ML estimates for possibly hypothetical materials

Crystal  Symmetry  System  Method  Activation energy for migration [eV]
hexagonal HfCo₆Si₄  P6̄m2, No. 187  Si vacancy hopping, path: the easiest  ML-r2SCAN on a learned potential's paths  1.72